Within ML-r2SCAN+rVV10, glassy TiBOx (Ti:B = 66:34) (remark: a learned potential made the glass) is found to have a density of 3.30 g/cm³.